Properties predicted by machine learning for real and hypothetical materials

formula; space group; system; functional; remark; result
AcKRb2Cl6; #14; -; ML-r²SCAN+rVV10; -; ΔEf -2.54 eV/atom
Ba2InGaO5; Imma; La on Ba's site; ML-DD-RSH-CAM; further charges may be stable; trap level Et − Ev (+1/0) 4.04 eV
Os(0001) on MgF2(110) (rutile structure); -; -; ML-r²SCAN+rVV10 with HSE06 band edges; -; Schottky barrier to the conduction band 3.28 eV
Mg3Pd2Sn; Cmmm; -; ML-PBEsol; -; ρ(300 K) 12.0 μΩ·cm